## Sn (elemental tin) [I41/amd], copper dissolved at low concentration
ML-DFT (r2SCAN) results
solution energy relative to the elemental solute: 0.7 eV

## V15GaRe4 [P4/mmm]
ML-DFT (r2SCAN) results
plasma frequency: 4.2 eV

## LuSi on an AlSb(001) substrate
ML-r2SCAN with HSE06 band edges results
remark: this method failed a lab check
Schottky barrier Φn: 0.8 eV

## FeCl3 homobilayer
ML-r2SCAN+rVV10 results
remark: this method failed a lab check
work of separation: 0.19 J/m²

## Zr3Si/HfSiO4, with 4.5 O/nm² at the interface
ML-DFT (r2SCAN) results
remark: a learned potential made the glass
unrelaxed interfacial separation energy per unit area: 2.3 J/m²

## Ga(010) bonded to YAlO3(100)
ML-r2SCAN+rVV10 with HSE06 band edges results
Schottky barrier Φn: 3.1 eV

## TmCuS2(001) surface [P21/c], from the bulk band edges
ML-DFT (r2SCAN) results
remark: 4f levels left out
IP: 5.3 eV

## Ruddlesden-Popper Ba2ZrS4(001) on a hexagonal CdSe(0001)A substrate
ML-r2SCAN+rVV10 results
remark: this method failed a lab check
work of separation: 0.6 J/m²

## KMoO(PO4)Cl [P4/nmm]
ML-r2SCAN+U and HSE06 results
low-frequency dielectric constant: 8

## Si3PH9 [P21/c]
ML-r2SCAN+rVV10 results
mh: 2.6 m_e

## ordered Ga0.5Al0.5BAs2 [I-4]
ML-DFT (r2SCAN) results
average lattice thermal conductivity κL at 300 K without isotope scattering (Boltzmann transport equation, r2SCAN): 61 W/(m·K)

## AsH [C2/m], (101) surface
ML-r2SCAN+rVV10 results
IP: 5.1 eV

## a-SiO2/a-HfO2 heterostructure with a ternary oxide interlayer of 50 cation% Lu and 50 cation% Y
ML-DFT (r2SCAN) results
remark: a learned potential made the glass; this method failed a lab check; the HfO2 is largely crystalline
Vt shift: -0.31 V

## TiIr on a Si(110) substrate, with segregated Ge
ML-r2SCAN with HSE06 band edges results
remark: this method failed a lab check
Schottky barrier Φn: 0.4 eV

## Na2CdPdSe3S [Cm], F(Se), in the growth that favours it most
ML-r2SCAN with HSE06 band edges results
remark: further charges may be stable
energy of defect formation with the Fermi level at the gap centre: 1.3 eV

## Y3Sc17Ga9Si2Tc [R-3m]
ML-hybrid DFT (HSE06) results
predicted E_gap: 0.0 eV

## Ni(001) bonded to Ta3N5(011)
ML-r2SCAN+rVV10 with HSE06 band edges results
Schottky barrier Φn: 0.3 eV

## GaAs/ZnSe0.875Te0.125 on ZnSe(001)
ML-HSE06 with spin–orbit coupling results
remark: this method failed a lab check
conduction-band offset (second layer minus the first layer): 0.1 eV

## RuAl(110) on B-ended AlB2(0001) (aluminium diboride structure)
ML-r2SCAN+rVV10 results
remark: this method failed a lab check
work of separation: 4.2 J/m²

## Mg(10-10)–single-layer Sb2Te3 interface
ML-r2SCAN+rVV10 with HSE06 band edges results
remark: this method failed a lab check
Schottky barrier Φn: -0.4 eV

## melt-quenched amorphous Cr28Ge6Te66
ML-r2SCAN+D3 results
remark: a learned potential made the glass
formation energy: -0.3 eV/atom

## Mg5Cd3Cu2As12 [Fmm2]
ML-DFT (r2SCAN) results
formation enthalpy: -0.3 eV/atom

## YIrF6 [R-3], Ir and Y on each other's sites, charge: 0
ML-DFT (r2SCAN) results
formation energy of a pair of neighbouring anti-site defects: 0.2 eV

## Sr3CaZr3BiO10 [Pm]
ML-DFT (r2SCAN) results
plasma frequency: 2.1 eV